Estimates, from a fitted model

# ML-estimated volume per atom [Å³]
Ba2Ca2MgB6O14 11.7
Y2CuAu 22
SrBHO3 11.2
BaFe9Si4 13.7
KV2H6Sn2P2O10 12.5
KHoPO4F 13.7
NaScH2S2O9 11.9
KH2C2.9Si0.1BrO3 14.2
H6PdRu4Br2O2 12.2
Ce6BrN3O4 (#62) 18.1
Al16Rh7W6 14.4
VH4C4O6Cl 11.3
Dy4InS9As 22
CuH7C2Te3NO8 (#2) 11.7
CsPtSe 31
SbS2HgCl12 28
NdBNi2 14.5
Ce4I2Rh5 24
RbBa3V4RhO15 16.0
Er3PdC (#221) 21
AgLaSi 23
ZrSiAs 17.8
CuSnNd0.8Ce0.2 23
NaSm(SO3)2 13.8
La2Pd 29
K2Mg2Sn2O7 14.1
ordered CoSe0.2S0.8 14.4
Hg3AsCl3 27
ScCuB5O10 8.8
Sr3Zn3Te2O12 13.4
K2TiCl4 27
Rh12S7 14.7